Surrogate-model predictions for materials that may not exist (not calculations).

Formula & Symmetry & Theory & Result \\
\hline
HfScZn$_4$ & Pmmm, #47 & ML-DFT (r2SCAN) & free-carrier plasma frequency 4.7 eV \\
Bi$_2$InSi$_3$ & P4mm, #99 & ML-DFT (r2SCAN) & free-carrier plasma frequency 5.4 eV \\
PdSbSn$_4$V$_6$ & F-43m, #216 & ML-DFT (r2SCAN) & free-carrier plasma frequency 1.6 eV \\
Cu$_3$S$_2$Sn$_2$ & R-3m, #166 & ML-DFT (r2SCAN) & free-carrier plasma frequency 3.7 eV \\
Al$_2$Co$_2$La$_5$ & Pbam, #55 & ML-DFT (r2SCAN) & free-carrier plasma frequency 1.8 eV \\
AlC$_2$GaSc$_4$ & P-6m2, #187 & ML-DFT (r2SCAN) & free-carrier plasma frequency 4.1 eV \\
Au$_2$SrZn & Pnma, #62 & ML-DFT (r2SCAN) & free-carrier plasma frequency 4.0 eV \\
Ag$_2$Ga$_2$MgZn$_2$ & C2/m, #12 & ML-DFT (r2SCAN) & free-carrier plasma frequency 7.2 eV \\
Mg$_4$Pt$_2$Sr & P4$_2$/mnm, #136 & ML-DFT (r2SCAN) & free-carrier plasma frequency 4.8 eV \\
GeSi$_5$W$_4$ & Pmma, #51 & ML-DFT (r2SCAN) & free-carrier plasma frequency 3.3 eV \\
Au2Y3InSi5 & P-6m2 & ML-DFT (r2SCAN) & free-carrier plasma frequency 3.3 eV \\
Ga3SiGe2Pd4Ru2 & I4/mmm & ML-r²SCAN, from the Fermi surface & ⟨ħω_p⟩ 4.7 eV \\
Ir$_8$Mg$_3$Si$_6$ & Fmmm, #69 & ML-DFT (r2SCAN) & free-carrier plasma frequency 3.3 eV \\
La$_2$Pt$_3$Si$_2$ & C2/m, #12 & ML-DFT (r2SCAN) & free-carrier plasma frequency 3.4 eV \\
AsSbSn$_3$ & P3m1, #156 & ML-r²SCAN+rVV10 & free-carrier plasma frequency 3.9 eV \\
Mo$_2$N$_3$Sc & C2/m, #12 & ML-DFT (r2SCAN) & free-carrier plasma frequency 2.9 eV \\
Ce$_2$Ru$_2$Sn & Cmmm, #65 & ML-DFT (r2SCAN) & free-carrier plasma frequency 2.9 eV \\
SrRh3Si7 & R-3c & ML-DFT (r2SCAN) & free-carrier plasma frequency 2.5 eV \\
Pb$_2$Pd$_3$Se$_2$ & R-3m, #166 & ML-DFT (r2SCAN) & free-carrier plasma frequency 2.6 eV \\
VNiRuGa & C2/m & ML-DFT (r2SCAN) & free-carrier plasma frequency 1.8 eV \\
NP$_2$Zr$_6$ & C2/m, #12 & ML-DFT (r2SCAN) & free-carrier plasma frequency 3.0 eV \\
CoFe$_3$Ni$_6$ & Cmmm, #65 & ML-DFT (r2SCAN) & free-carrier plasma frequency 6.1 eV \\
Cu$_4$Mn$_2$Pd$_{11}$SmZn & P6/m, #175 & ML-DFT (r2SCAN) & free-carrier plasma frequency 3.4 eV \\
HfN$_3$Pd$_2$ & Immm, #71 & ML-DFT (r2SCAN) & ħω_p (r²SCAN) 3.7 eV \\
Ca$_2$Pd$_5$Sb$_5$ & Pmmm, #47 & ML-DFT (r2SCAN) & free-carrier plasma frequency 3.8 eV \\
AlPd$_5$ & Pnma, #62 & ML-DFT (r2SCAN) & free-carrier plasma frequency 4.3 eV \\
Ca3IrSi3 & C2/m & ML-DFT (r2SCAN) & free-carrier plasma frequency 2.8 eV \\
C15 Co$_2$Yb & - & ML-DFT (r2SCAN) & free-carrier plasma frequency 3.4 eV \\
AlLuPt & Pnma, #62 & ML-DFT (r2SCAN) & free-carrier plasma frequency 4.0 eV \\
Ca$_3$Ge$_3$Ni & C2/m, #12 & ML-DFT (r2SCAN) & free-carrier plasma frequency 2.8 eV \\
C$_{10}$NiS$_4$Y$_9$ & Immm, #71 & ML-DFT (r2SCAN) & free-carrier plasma frequency 2.1 eV \\
CuLaNiP$_2$ & I-4m2, #119 & ML-DFT (r2SCAN) & free-carrier plasma frequency 3.9 eV \\